Neural-network predictions for materials that may not exist

[ML-HSE06 on a learned potential's paths] tetragonal La2PdSiO6 (I4mm), O diffusion via vacancies, ion charge: -2, path: the easiest: migration barrier = 0.6 eV
[ML-HSE06 on a learned potential's paths] monoclinic K2SrMg3O6 (Cm), Mg diffusion via vacancies, ion charge: 2, path: the easiest: migration barrier = 1.5 eV
[ML-r2SCAN on a learned potential's paths] monoclinic MnV2O6 (C2/m), Mn diffusion via vacancies, ion charge: 2, path: the easiest: migration barrier = 1.0 eV
[ML-r2SCAN on a learned potential's paths] hexagonal Li6B7C5 (P-62m), B diffusion via vacancies, path: the easiest: migration barrier = 2.1 eV
[ML-HSE06 on a learned potential's paths] ZnSiAs2 (Pna21), Zn migration by the interstitial mechanism, charge: 2, path: the easiest: migration barrier = 0.3 eV
[ML-HSE06 on a learned potential's paths] hexagonal KZnP3O9 (P-6c2), K_i diffusion, ion charge: 1, path: the easiest: migration barrier = 1.2 eV
[ML-r2SCAN on a learned potential's paths] CoNi2Sn2 (Pnma), Sn migration by the interstitial mechanism, path: the easiest: migration barrier = 0.6 eV
[ML-r2SCAN+rVV10 on a learned potential's paths] tetragonal ZnCdS2 (P-4m2), Cd_i diffusion, ion charge: 2, path: the easiest: migration barrier = 0.5 eV
[ML-r2SCAN+rVV10 on a learned potential's paths] SrPtSb-type BaPtAs, Ba diffusion via vacancies, path: the easiest: migration barrier = 1.6 eV
[ML-r2SCAN on a learned potential's paths] monoclinic La3Al2Ge4 (C2/m), Ge diffusion via vacancies, path: the easiest: migration barrier = 0.8 eV
[ML-r2SCAN on a learned potential's paths] Ni, Ni diffusion via vacancies, path: the easiest: migration barrier = 1.2 eV
[ML-r2SCAN on a learned potential's paths] orthorhombic IrZn (Cmcm), Zn_i diffusion, path: the easiest: migration barrier = 0.4 eV
[ML-r2SCAN on a learned potential's paths] Mg2Ni3Ge (R-3m), Ni migration by the interstitial mechanism, path: the easiest: migration barrier = 0.4 eV
[ML-HSE06 on a learned potential's paths] vigezzite (CaNb2O6), Ca_i diffusion, ion charge: 2, path: the easiest: migration barrier = 3.4 eV
[ML-HSE06 on a learned potential's paths] triclinic K2Li2GeO4 (P-1), O diffusion via vacancies, ion charge: 1, path: the easiest: migration barrier = 0.6 eV
[ML-HSE06 on a learned potential's paths] monoclinic Ba3Al2As4 (C2/c), Ba diffusion via vacancies, ion charge: 2, path: the easiest: migration barrier = 0.8 eV
[ML-r2SCAN on a learned potential's paths] tetragonal FeAlGe2 (P4/nmm), Ge_i diffusion, path: the easiest: migration barrier = 0.3 eV
[ML-r2SCAN on a learned potential's paths] cubic Bi7MnSn16 (Fm-3m), Sn_i diffusion, path: the easiest: migration barrier = 0.3 eV
[ML-r2SCAN on a learned potential's paths] orthorhombic BaTa2O6 (C2221), O diffusion via vacancies, ion charge: -2, path: the easiest: migration barrier = 0.9 eV
[ML-HSE06 on a learned potential's paths] BaBiO(BO3) (Pnma), Ba migration by the vacancy mechanism, charge: 2, path: the easiest: migration barrier = 2.4 eV
[ML-r2SCAN on a learned potential's paths] monoclinic Ti3AgSb2O12 (P21), Sb diffusion via vacancies, ion charge: 3, path: the easiest: migration barrier = 2.4 eV
[ML-r2SCAN on a learned potential's paths] hexagonal SnNi3S6 (P63/mcm), S diffusion via vacancies, path: the easiest: migration barrier = 1.2 eV
[ML-r2SCAN on a learned potential's paths] cubic TaW (Fd-3m), Ta_i diffusion, path: the easiest: migration barrier = 0.3 eV
[ML-r2SCAN on a learned potential's paths] HfZr9BN9 (R3m), N migration by the vacancy mechanism, path: the easiest: migration barrier = 3.1 eV